Estimated by a model fitted to DFT

## KTbS$_2$(10$\bar{1}$4) on top of CuAlTe$_2$(110)
ML-estimated r²SCAN+rVV10 results
work of separation: 0.5 J/m2

## Pd$_2$B(010) on top of YVO$_4$(100)
ML-estimated r²SCAN+rVV10 results
remark: this method failed a lab check: work of separation
work of separation: 0.7 J/m2